# Approximate values from a learned model for materials that may not exist (not simulated directly)

ML-r2SCAN run on BaSc2Se4 (Imma) finished: bulk modulus B0 = 53 GPa
ML-r2SCAN run on Er4La8MgPt8Sc3 (No. 149) finished: bulk modulus B0 = 65 GPa
ML-r2SCAN run on Cs2La3Se7Sn5Y3 (No. 1) finished: bulk modulus B0 = 34.6 GPa
ML-r2SCAN+U run on Ca7Fe3Ge12NiO35 (No. 2) finished: bulk modulus B0 = 132 GPa
ML-r2SCAN run on CuO6PtW (No. 9) finished: bulk modulus B0 = 156 GPa
ML-r2SCAN run on Ga3GeRu8Ti4 (No. 166) finished: bulk modulus B0 = 239 GPa
ML-r2SCAN run on Na2NiO4Si (No. 31) finished: bulk modulus B0 = 83 GPa
ML-r2SCAN+rVV10 run on BeCaF11RhZr (No. 164) finished: bulk modulus B0 = 46.9 GPa
ML-r2SCAN run on C9KTa7V2 (No. 123) finished: bulk modulus B0 = 171 GPa
ML-r2SCAN run on Y2RhSi3Ga4 (P-4m2) finished: bulk modulus B0 = 103 GPa
ML-r2SCAN+D4 run on Ca4La10ThZn4Bi6Pb (P-4m2) finished: bulk modulus B0 = 47.7 GPa
ML-r2SCAN run on Cd3Ga3Pd4Sc (No. 1) finished: bulk modulus B0 = 107 GPa